Machine-learning estimates

Compound	Symmetry	System	Method	Remark	Result
ScZn₁₂ contact to AlGaN₂(0001̄)	-	-	ML-r2SCAN with HSE06 band edges	this method failed a lab check	Schottky barrier to the conduction band 2.2 eV
Rb3VO4	Pnma	(001) surface, from the bulk band edges	ML-HSE06	-	valence band maximum below the vacuum level 5.1 eV